Machine-learning estimates, not calculations

Crystal; Space group; System; Functional; Remark; Result
zinc-blende ZnSe; -; interstitial O atom paired with an extra O atom between lattice sites at nearest-neighbour distance; estimated HSE06; -; binding energy for O_i(0) + O_i(+1) → O_i–O_i(+1) 0.47 eV
cubic CaF2; -; Zr on the Ca sublattice and C substituting for Ca on neighbouring sites; surrogate HSE06; -; binding energy, neutral complex from neutral partners 3.44 eV
hexagonal La2O3; P-3m1; interstitial F atom as a nearest neighbour of the Zr-on-La substitution; surrogate HSE06; -; binding energy (positive if they attract) (Zr_La(+1) + F_i(-1) → Zr_La–F_i(0)) 0.57 eV
bixbyite In2O3; -; substitutional Li on the In site next to an interstitial F atom; ML-estimated HSE06; shallow levels aren't counted; transition level above valence band (+1/0) 0.61 eV
cubic Sc2O3; Ia-3; single La atom replacing Sc and C on the O sublattice on neighbouring sites; estimated HSE06; -; energy released by the reaction C_O(+4) + La_Sc(0) → C_O–La_Sc(+4) 0.5 eV
h-BN; P63/mmc; complex of carbon at a nitrogen site and substitutional chlorine on the nitrogen sublattice; ML-HSE06; -; binding energy associated with C_N(-1) + Cl_N(+2) → C_N–Cl_N(+1) 2.41 eV
4H-SiC; -; -2 state of the Cr_Si-V_Si pair; ML-r2SCAN; -; kinetic barrier to long-range diffusion 3.66 eV
wurtzite ZnO; P63mc; Ti on the Zn site beside Sn substituting for Zn; surrogate HSE06; -; neutral-state association energy 0.16 eV
silicon; -; iron atom at an interstitial site paired with an iron interstitial; estimated HSE06; -; pair binding energy (Fe_i(+1) + Fe_i(+1) → Fe_i–Fe_i(+2)) 0 eV
monoclinic HfO2; -; extra, interstitial manganese atom beside a hydrogen atom at an interstitial site; ML-predicted HSE06; -; binding energy (positive if they attract) (H_i(+1) + Mn_i(+3) → H_i–Mn_i(+4)) -0.42 eV
bulk 2H-MoS2; -; Re_Mo-Cr_i pair; ML-HSE06; -; binding energy of the pair in charge state +3 -0.85 eV
beta-Ga2O3; C2/m; complex of Na in place of one Ga atom and substitutional Nb on the Ga sublattice; ML-predicted HSE06; shallow levels aren't counted; position of the +1/0 level above the VBM 0.75 eV
Al2O3; R-3c; vacancy-assisted Br on O sites (with V_O), q = +3, corundum; ML-predicted r2SCAN; -; migration energy 2.42 eV
wurtzite GaN; -; Ca on Ga's site next to Sr on Ga's site; ML-HSE06; -; complex binding energy for total charge 0 0.4 eV
α-quartz SiO2; P3221; single Zr atom replacing Si adjacent to the N_i defect; ML-predicted HSE06; -; complex binding energy for total charge +1 0.49 eV
zinc-blende SiGe; F-43m; Hf_Si substitution next to Sb substituting for Si, an ordered alloy; surrogate HSE06; -; binding energy evaluated at the valence band's top -0.03 eV
m-ZrO2; -; Nb substituting for Zr paired with substitutional Mo on the Zr site at nearest-neighbour distance; ML-estimated HSE06; shallow levels aren't counted; transition level above valence band (0/-1) 4.39 eV
crystalline InGaZnO4, with Ga and Zn ordered in rows; -; Sn substituting for Zn paired with an O_i interstitial; ML-predicted HSE06; -; equilibrium binding energy at mid-gap -0.22 eV
TiSi2; Fddd; Sn substituting Si and migrating via a Si vacancy, C54; ML-estimated r2SCAN; -; migration barrier 1.16 eV
rutile TiO₂; P4₂/mnm, no. 136; O vacancy neighboring vanadium at an interstitial site; estimated HSE06; -; binding energy (> 0 is attractive) for neutral pair from neutral constituents 0.62 eV
zircon-type HfSiO4; -; F at an interstitial site and Y occupying one Si site side by side; ML-HSE06; -; binding energy for all-neutral constituents 1.55 eV
diamond; -; single As atom replacing C adjacent to a single Cu interstitial; ML-estimated HSE06; -; binding energy with pair and constituents neutral 2.6 eV
Hf0.5Zr0.5O2 in hafnia's polar orthorhombic form, with Hf and Zr in alternate (001) planes; -; complex of a calcium atom occupying a zirconium site and the zirconium vacancy; surrogate HSE06; -; binding energy evaluated at the host's own trapped hole's level 1.37 eV
cubic GaSb; -; Hf at a site normally held by Ga with Te on the Sb sublattice as its nearest neighbour; surrogate HSE06; -; complex binding energy with E_F at mid-gap -0.2 eV